The room-temperature ML-estimated lattice constant c of hexagonal Ti₁.₃Nb₁.₇InC₂ [P6₃/mmc, No. 194] is 1.159 nm.

The room-temperature ML-estimated band gap of VHg2N3 is 1.34 eV.

The room-temperature ML-estimated coefficient of linear thermal expansion of La₄GeCuO₄ is 14.0 10⁻⁶ K⁻¹.

The room-temperature ML-estimated band gap of KPbCO3F is 4.46 eV.